Learned estimates of DFT results for real and hypothetical materials (not first-principles results)

* arsenene monolayer supported on HfTe2: ML-r2SCAN+rVV10 unrelaxed work of separation 0.2 J/m²
* HfSe2 monolayer supported on Mg(10-10): ML-r2SCAN+rVV10 unrelaxed work of separation 0.6 J/m²
* MoTe2 monolayer supported on In(101): ML-r2SCAN+rVV10 unrelaxed work of separation 0.4 J/m²
* monolayer GeS on Co(0001): ML-r2SCAN+rVV10 unrelaxed work of separation 2.5 J/m²
* Sb2Te3 monolayer supported on Ca2N: ML-r2SCAN+rVV10 unrelaxed work of separation 2.0 J/m²
* WSe2 monolayer supported on W(100): ML-r2SCAN+rVV10 unrelaxed work of separation 1.6 J/m²
* GaSe monolayer supported on NiTe2: ML-r2SCAN+rVV10 unrelaxed work of separation 0.3 J/m²
* Bi2Se3 monolayer supported on Zn(10-10): ML-r2SCAN+rVV10 unrelaxed work of separation 0.4 J/m²
* MoSSe monolayer (Se side down) supported on Sb(01-12): ML-r2SCAN+rVV10 unrelaxed work of separation 0.4 J/m²
* Sb2Te3 monolayer supported on TiTe2: ML-r2SCAN+rVV10 unrelaxed work of separation 0.3 J/m²
* SnSe2 monolayer supported on TiN(100): ML-r2SCAN+rVV10 unrelaxed work of separation 1.2 J/m²
* Bi2Te3 monolayer supported on TiSe2: ML-r2SCAN+rVV10 unrelaxed work of separation 0.3 J/m²
* monolayer GeS on CoSi2(111): ML-r2SCAN+rVV10 unrelaxed work of separation 1.2 J/m²
* PtTe2 monolayer supported on Sb(0001): ML-r2SCAN+rVV10 unrelaxed work of separation 0.3 J/m²
* MoS2 monolayer supported on Fe(100): ML-r2SCAN+rVV10 unrelaxed work of separation 1.6 J/m²
* GaSe monolayer supported on Zr(0001): ML-r2SCAN+rVV10 unrelaxed work of separation 4.6 J/m²